Rough figures, taken from calculations and perturbed at random

approximate HSE06 run on hexagonal La2O3 in P-3m1, complex of a N_O substitution and Si replacing a La atom finished: ε(0/-2) − E_V = 4.11 eV
approximate HSE06 run on orthorhombic Si2N2O, F at a site normally held by O next to substitutional F on the O site finished: binding energy (positive if they attract) (F_O(+1) + F_O(+1) → F_O–F_O(+2)) = -0.38 eV
approximate HSE06 run on wurtzite GaN, diffusing In interstitials in charge state +1 (remark: In r2SCAN a form with the displaced host atom further from the guest, or the host further rearranged, lies up to 0.2 eV below the lowest compact form) finished: migration barrier (within the (0 0 1) plane) = 1.57 eV
approximate HSE06 run on cubic BN, C on N's site next to interstitial H finished: complex binding energy, C_N(-1) + H_i(+1) → C_N–H_i(0) = 2.34 eV